Cmcm ZrSi(001) on Fm-3m Al(111)
functional: ML-r2SCAN+rVV10
work function difference (ZrSi minus Al): -0.5 eV

Pm-3m YZn(110) on P63/mmc Tl(10-11)
functional: ML-r2SCAN+rVV10
work function difference (YZn minus Tl): 0.0 eV

V2GaC(0001) (P63/mmc)/TaAs(001) (I41md)
functional: ML-r2SCAN+rVV10
work function difference (V2GaC minus TaAs): 0.5 eV

Im-3m Fe(110) on P63/mmc Zn(0001)
functional: ML-r2SCAN+rVV10
work function difference (Fe minus Zn): 0.7 eV

MoN(11-20) (P63mc)/Nb2B3(010) (Cmcm), coincidence cell 2
functional: ML-r2SCAN+rVV10
work function difference (MoN minus Nb2B3): 0.0 eV

PdAs2(110) (Pa-3)/Co2FeGa(100) (Fm-3m)
functional: ML-r2SCAN+rVV10
work function difference (PdAs2 minus Co2FeGa): 0.6 eV

P63/mmc C(0001) on Pm-3m Pd3Sn(100)
functional: ML-r2SCAN+rVV10
work function difference (C minus Pd3Sn): -0.6 eV

P4/mmm Sr2Nb5O9(001) on P63/mmc C(0001)
functional: ML-r2SCAN+rVV10
work function difference (Sr2Nb5O9 minus C): -2.1 eV

Cmcm TiSi2(010) on P6422 TaSi2(10-10)
functional: ML-r2SCAN+rVV10
work function difference (TiSi2 minus TaSi2): 0.4 eV

NbIr(100) (P4/mmm)/TiSe(10-11) (P-6m2)
functional: ML-r2SCAN+rVV10
work function difference (NbIr minus TiSe): 0.9 eV

RuO2(110) (P42/mnm)/Ti2AlN(0001) (P63/mmc)
functional: ML-r2SCAN+rVV10
work function difference (RuO2 minus Ti2AlN): 0.7 eV

TiSi2(001) (Cmcm)/CrB(010) (Cmcm)
functional: ML-r2SCAN+rVV10
work function difference (TiSi2 minus CrB): 0.3 eV

RuO2(110) (P42/mnm)/YRh2(100) (Fd-3m)
functional: ML-r2SCAN+rVV10
work function difference (RuO2 minus YRh2): 2.0 eV

Nb3B2(100) (P4/mbm)/PaN(111) (Fm-3m)
functional: ML-r2SCAN+rVV10
work function difference (Nb3B2 minus PaN): 0.4 eV

LaSe(100) (Fm-3m)/Co2B(101) (I4/mcm), coincidence cell 2
functional: ML-r2SCAN+rVV10
work function difference (LaSe minus Co2B): -2.2 eV

In(110) (I4/mmm)/TaB(010) (Cmcm), coincidence cell 3
functional: ML-r2SCAN+rVV10
work function difference (In minus TaB): -0.2 eV

Ag(110) (Fm-3m)/Ru2Si(010) (Pnma)
functional: ML-r2SCAN+rVV10
work function difference (Ag minus Ru2Si): -0.7 eV

TaMoN(001) (P4/nmm)/W(110) (Im-3m), coincidence cell 2
functional: ML-r2SCAN+rVV10
work function difference (TaMoN minus W): -2.3 eV

GdSb(100) (Fm-3m)/NbB(010) (Cmcm)
functional: ML-r2SCAN+rVV10
work function difference (GdSb minus NbB): 0.1 eV

Mo2N(101) (I41/amd)/TiSi2(111) (Fddd), coincidence cell 2
functional: ML-r2SCAN+rVV10
work function difference (Mo2N minus TiSi2): -0.7 eV

W(100) (Im-3m)/V(100) (Im-3m)
functional: ML-r2SCAN+rVV10
work function difference (W minus V): 0.5 eV

IrO2(110) (P42/mnm)/Ni3Si(100) (Pm-3m), coincidence cell 2
functional: ML-r2SCAN+rVV10
work function difference (IrO2 minus Ni3Si): 1.0 eV

Rh(100) (Fm-3m)/FeGa(001) (P4/mmm), coincidence cell 2
functional: ML-r2SCAN+rVV10
work function difference (Rh minus FeGa): 1.0 eV

PtSi(101) (Pnma)/LaS(100) (Fm-3m)
functional: ML-r2SCAN+rVV10
work function difference (PtSi minus LaS): 3.1 eV